Surrogate-model predictions

| crystal | space group | system | functional | binding energy of the pair in charge state -3 [eV] |
|---|---|---|---|---|
| hexagonal La2O3 | P-3m1 | missing O atom beside Zn in place of one La atom | ML-estimated HSE06 | 0.67 |